Estimated by a model fitted to DFT

| compound | symmetry | case | functional | remark | result |
|---|---|---|---|---|---|
| zinc-blende Si0.5Ge0.5 | F-43m | interstitial vanadium next to interstitial Ni, ordered alloy | ML-predicted HSE06 | shallow levels aren't counted | charge-state transition level (1+/0) under the CBM 0.3 eV |
| germanium | - | Be on Ge's site next to Sr on Ge's site | ML-estimated HSE06 | - | binding energy with the Fermi level at the valence band's top 1.47 eV |
| rock-salt MgO | - | nearest-neighbour configuration of the Cr interstitial and the Ge_Mg substitutional defect | ML-estimated HSE06 | - | binding energy (positive if they attract) (Ge_Mg(+2) + Cr_i(+3) → Ge_Mg–Cr_i(+5)) -2.02 eV |
| α-quartz SiO2 | - | complex of a Sn atom occupying a Si site and a N_i interstitial | ML-predicted HSE06 | - | neutral binding energy 0.37 eV |
| wurtzite ZnO | - | Nb occupying one Zn site adjacent to Zn on the O sublattice | ML-predicted HSE06 | - | reaction energy gain for Nb_Zn(+1) + Zn_O(0) → Nb_Zn–Zn_O(+1) 1.2 eV |
| fluorite CaF2 | - | Mg_Ca substitution next to Na at a Ca site | ML-estimated HSE06 | - | reaction energy gain for Mg_Ca(0) + Na_Ca(0) → Mg_Ca–Na_Ca(0) 0.42 eV |
| tetragonal SrTiO3 | - | Y at a site normally held by Ti immediately neighbouring a single La atom replacing Ti | estimated HSE06 | - | neutral-state association energy 0.24 eV |
| hexagonal La2O3 | - | Sn substituting for La paired with a single F interstitial at nearest-neighbour distance | ML-estimated HSE06 | - | binding energy when E_F lies at mid-gap 0.48 eV |